Rough figures, taken from calculations and perturbed at random

Compound  Case  Theory  Binding energy of the complex formed via C_O(-2) + v_O(+2) → C_O–v_O(0) [eV]
monoclinic HfO2  C_O-V_O pair  approximate HSE06  1.96